About these data: all values are estimated by a machine-learned model of the named method and are neither calculated nor measured. Some random noise has been added.

Estimated r²SCAN | a layer of Sn(100) on a substrate of V-terminated V2AlC(0001) with O at 0.50 monolayer coverage sandwiched between them (remark: not checked against measurements) | work of adhesion (energy per area to part the interface into relaxed surfaces, leaving the impurity where the energy is lower) | 1.3 J/m²
Here the relaxed work of separation for the TiN(001)/CoSi(001) interface with B at 3.9 atoms per nm² (remark: this method has passed no lab check, and failed one on pairs that react) is given by estimated r2SCAN+rVV10 as about 2.3 J/m².
For the vacancy–tin complex (Va_{Ti}–Sn_{Ti}) in anatase TiO2 (I4_1/amd, #141), estimated HSE gives the binding energy (positive if they attract) (between neutral defects) as about -0.2 eV.
Here the interstitial trapping energy for the defect in Si made by adding the Au interstitial to a vacancy decorated with three Se on adjacent substitutional sites (remark: all defects neutral) is given by estimated HSE as 2.86 eV.
Applied to a nearest-neighbor H_O–Ag_i pair in zirconium orthosilicate (I41/amd), estimated HSE gives the binding energy (positive = bound) for neutral defects as 2.7 eV.
The entry for Ni(001) in contact with zinc blende-structured SiC(110) across an interface containing Mg at 4.7 atoms per nm² (remark: not checked against measurements) records the estimated r²SCAN work of separation (relaxed separated slabs minus the joined interface, per unit area, with the impurity on its preferred side) as 2.78 J/m².
With the estimated HSE functional, the pair binding energy (neutral pair from neutral constituents, > 0 is attractive) for a pair made of a Hf atom occupying a Ge lattice site and an interstitial O atom in zincblende Si0.5Ge0.5 (F-43m, an ordered alloy) works out to about 1.4 eV.
Result for the CuZn(110)/rock salt-structured TaN(001) boundary decorated with B at a dose of 1.2e15 cm^-2 (remark: this method has passed no lab check, and failed one on pairs that react), estimated r2SCAN+rVV10 level, work of separation (relaxed, with the impurity staying on whichever surface gives the lower energy): 3.04 J/m².
Turning to the S interstitial added to the vacancy-centred AsV cluster in Si, the estimated HSE interstitial trapping energy (energy before capture minus energy after, neutral charge states throughout) amounts to 5.0 eV.
